Estimates for ideal, clean interfaces

* Ti2N (111) deposited on TiIr3 (110): ML-r2SCAN+rVV10 W_sep 5.74 J m-2
* Li (110) deposited on Mn2Au (110): ML-r2SCAN+rVV10 W_sep 1.89 J m-2
* PdTe (10-11) deposited on Ta2C (01-11): ML-r2SCAN+rVV10 W_sep 2.43 J m-2
* InTe (111) deposited on ZnTe (110): ML-r2SCAN+rVV10 (remark: this method failed a lab check: work of separation) W_sep 0.4 J m-2
* ZrO2-terminated cubic perovskite-structured BaZrO3 (001)–Ga (010) interface: ML-r2SCAN+rVV10 (remark: this method failed a lab check: a work of adhesion's change between two substrates) W_sep 0.8 J m-2
* Y2C (0001) deposited on CoSn2 (101): ML-r2SCAN+rVV10 W_sep 2.48 J m-2
* Ti (10-11) deposited on SrMg (110): ML-r2SCAN+rVV10 W_sep 1.98 J m-2
* VSi-terminated A15-structured V3Si (001)–Y (0001) interface: ML-r2SCAN+rVV10 (remark: this method has passed no lab check, and failed one on pairs that react) W_sep 3.31 J m-2
* ScAl3 (100) deposited on BaWO4 (001): ML-r2SCAN+rVV10 (remark: this method failed a lab check: work of separation) W_sep 1.06 J m-2
* TiSb2 (112) deposited on Sr3SiO5 (110): ML-r2SCAN+rVV10 (remark: this method failed a lab check: work of separation) W_sep 1.31 J m-2
* LiPb (01-12) deposited on FeAl6 (100): ML-r2SCAN+rVV10 W_sep 1.27 J m-2
* rock salt-structured NaF (110)–Pt3Sn (111) interface: ML-r2SCAN+rVV10 (remark: this method failed a lab check: a work of adhesion's change between two substrates) W_sep 0.78 J m-2